Output of a DFT surrogate for real and hypothetical materials (not first-principles results).

(01-12)-oriented ZnCdO2 surface in R-3m, no. 166 by ML-DFT (r2SCAN) => direction-averaged surface stress (tensile positive) 1.45 N/m
(110)-oriented Ca3Si surface in P4_2/n, no. 86 by ML-DFT (r2SCAN) => direction-averaged surface stress (tensile positive) 0.45 N/m
(211)-oriented ZrAl2 surface in Fd-3m, no. 227 by ML-DFT (r2SCAN) => direction-averaged surface stress (tensile positive) 1.76 N/m
(110)-oriented Ca3MnBe2Si4 surface in P4/nmm, no. 129 by ML-DFT (r2SCAN) => direction-averaged surface stress (tensile positive) 0.66 N/m
(110)-oriented NaNi2Si2 surface in I4/mmm, no. 139 by ML-DFT (r2SCAN) => direction-averaged surface stress (tensile positive) 0.21 N/m
Ta3B2N4 in Immm, (001) surface by ML-DFT (r2SCAN) => direction-averaged surface stress (tensile positive) 2.97 N/m
(10-12)-oriented MnSrAg2As2 surface in P-3m1, no. 164 by ML-r²SCAN+rVV10 => direction-averaged surface stress (tensile positive) 0.50 N/m
(111)-oriented HfW2 surface in Fd-3m, no. 227 by ML-DFT (r2SCAN) => direction-averaged surface stress (tensile positive) 1.61 N/m
(001)-oriented Y2Tc2In surface in Immm, no. 71 by ML-DFT (r2SCAN) => direction-averaged surface stress (tensile positive) 1.52 N/m
Fe14AlGe in Pm-3m, (111) surface by ML-DFT (r2SCAN) => direction-averaged surface stress (tensile positive) 1.71 N/m
Ba2HfTiN4 in P2/m, (111) surface by ML-DFT (r2SCAN) => direction-averaged surface stress (tensile positive) 1.45 N/m
(112)-oriented HfTaMoTl surface in I4/mmm, no. 139 by ML-DFT (r2SCAN) => direction-averaged surface stress (tensile positive) 2.41 N/m
(001)-oriented Ti2RuIn2 surface in C2/m, no. 12 by ML-DFT (r2SCAN) => direction-averaged surface stress (tensile positive) 1.53 N/m
(001)-oriented La3Fe2B2N3 surface in I4/mmm, no. 139 by ML-DFT (r2SCAN) => direction-averaged surface stress (tensile positive) 2.32 N/m
BaSc4ZnO8 in Pnma, (001) surface by ML-DFT (r2SCAN) => direction-averaged surface stress (tensile positive) 0.00 N/m
(100)-oriented NiCo2Ca3 surface in P4/mmm, no. 123 by ML-DFT (r2SCAN) => direction-averaged surface stress (tensile positive) 0.64 N/m